Q: What does ML-r2SCAN+rVV10, averaged at 300 K give for C12H24N2O2 (P21/c)?
A: The mean hole mass is 9.3 mₑ.

Task: estimate the ML-r2SCAN+rVV10 result for monoclinic CsKHf₂Re₂N₈ (C2, #5).
Answer: hole mass 2.35 m_e

Q: What does ML-r2SCAN+rVV10 give for triclinic C₁₁H₈Cl₃O₇Te (P1̄, #2)?
A: The hole mass is 6.0 m_e.

Q: What does ML-r2SCAN give for GdScO3 (R-3c)?
A: The hole mass is 1.41 m_e.

Q: What does ML-r2SCAN give for rhombohedral CuCo₂Br₈ (R3̄m, #166)?
A: The hole mass is 3.7 m_e.

Task: estimate the ML-r2SCAN result for triclinic YSc₃Co₂SeO₁₃ (P1̄, #2).
Answer: hole mass 4.8 m_e

Q: What does ML-r2SCAN+rVV10 give for triclinic Cs₈AsPS₅O₅ (P1̄, #2)?
A: The hole mass is 14.9 m_e.

Q: What does ML-r2SCAN+rVV10 give for tetragonal Rb₄PdP₂Se₈ (P4̄m2, #115)?
A: The hole mass is 2.77 m_e.

Q: What does ML-r2SCAN+rVV10 give for LaAuI2 (C2/m)?
A: The hole mass is 1.11 m_e.

Q: What does ML-r2SCAN give for triclinic SbPIr₂Se₆ (P1̄, #2)?
A: The hole mass is 0.78 m_e.

Q: What does ML-r2SCAN+rVV10 give for triclinic H₁₆C₂₅SBr₂N₇F (P1, #1)?
A: The hole mass is 6.6 m_e.

Q: What does ML-r2SCAN give for triclinic Ba₃Si₂CO₅ (P1̄, #2)?
A: The hole mass is 5.0 m_e.